Estimates for ideal, clean interfaces

When La(001) bonded to NbO(110) (niobium monoxide structure) is calculated with surrogate r2SCAN+rVV10 (remark: this method has passed no lab check, and failed one on pairs that react), the W<sub>sep</sub> is 3.03 J m⁻².
We ran surrogate r2SCAN+rVV10 on a film of PdSe<sub>2</sub>(001) [Pbca] on ZnGa<sub>2</sub>Te<sub>4</sub>(100) [I-4] and found that its W<sub>sep</sub> is 0.29 J m⁻².
When a film of WSi<sub>2</sub>(101) [I4/mmm] on PbClF(001) [P4/nmm] is calculated with surrogate r2SCAN+rVV10 (remark: this method failed a lab check: work of separation), the W<sub>sep</sub> is 0.3 J m⁻².
When a film of Sn(101) [I4<sub>1</sub>/amd] on Ti<sub>3</sub>Al(0001) [P6<sub>3</sub>/mmc] is calculated with surrogate r2SCAN+rVV10, the W<sub>sep</sub> is 2.78 J m⁻².
When a film of CoGa(110) [Pm-3m] on GeTe(111) [Fm-3m] is calculated with surrogate r2SCAN+rVV10 (remark: this method failed a lab check: work of separation), the W<sub>sep</sub> is 1.49 J m⁻².
When a film of Nb<sub>6</sub>C<sub>5</sub>(110) [C2/m] on TiH<sub>2</sub>(101) [I4/mmm] is calculated with surrogate r2SCAN+rVV10, the W<sub>sep</sub> is 2.7 J m⁻².
We ran surrogate r2SCAN+rVV10 on R-3m CdCN2(01-12) on P41212 SiO2(001) and found that its W<sub>sep</sub> is 1.47 J m⁻².
When a film of Ag(100) [Fm-3m] on CsPbBr<sub>3</sub>(100) [Pm-3m] is calculated with surrogate r2SCAN+rVV10 (remark: this method failed a lab check: work of separation), the W<sub>sep</sub> is 0.65 J m⁻².
We ran surrogate r2SCAN+rVV10 on a film of V<sub>2</sub>GaC(0001) [P6<sub>3</sub>/mmc] on PbSb<sub>2</sub>O<sub>6</sub>(11-20) [P-31m] (remark: this method failed a lab check: work of separation) and found that its W<sub>sep</sub> is 4.4 J m⁻².
We ran surrogate r2SCAN+rVV10 on a film of ScF<sub>3</sub>(100) [Pm-3m] on CuAlO<sub>2</sub>(01-12) [R-3m] and found that its W<sub>sep</sub> is 1.06 J m⁻².
We ran surrogate r2SCAN+rVV10 on a film of BiI<sub>3</sub>(0001) [R-3] on ZrS<sub>2</sub>(0001) [P-3m1] and found that its W<sub>sep</sub> is 0.21 J m⁻².
When a film of FeRh(110) [Pm-3m] on HfW<sub>2</sub>(110) [Fd-3m] is calculated with surrogate r2SCAN+rVV10, the W<sub>sep</sub> is 4.8 J m⁻².
When a film of Au(111) [Fm-3m] on FePd(001) [P4/mmm] is calculated with surrogate r2SCAN+rVV10, the W<sub>sep</sub> is 3.58 J m⁻².
We ran surrogate r2SCAN+rVV10 on a film of MoP(0001) [P-6m2] on YNi<sub>2</sub>(111) [Fd-3m] and found that its W<sub>sep</sub> is 3.6 J m⁻².
We ran surrogate r2SCAN+rVV10 on a film of YSi<sub>2</sub>(001) [I4<sub>1</sub>/amd] on NaRhO<sub>2</sub>(10-14) [R-3m] (remark: this method failed a lab check: work of separation) and found that its W<sub>sep</sub> is 1.92 J m⁻².
We ran surrogate r2SCAN+rVV10 on a film of BP(111)B [F-43m] on PtF<sub>4</sub>(110) [Fdd2] and found that its W<sub>sep</sub> is 3.2 J m⁻².